Estimates from a network trained on simulations (not calculations).

We ran an ML model of a dielectric-dependent hybrid + spin-orbit coupling on the interface of AgNbO3 with LaAlO3, coherently strained to (001)-oriented PbTiO3 (remark: this method failed a lab check) and found that its valence band offset (AgNbO3 relative to LaAlO3) is 0.8 eV.

When the interface of NaSb0.5Ta0.5O3 with Ba0.5Sr0.5Zr0.25Ti0.75O3, coherently strained to (001)-oriented PbSn0.5Ti0.5O3 is calculated with an ML model of a dielectric-dependent hybrid + spin-orbit coupling (remark: this method failed a lab check), the valence band offset (NaTa0.5Sb0.5O3 relative to Ba0.5Sr0.5Zr0.25Ti0.75O3) is -0.5 eV.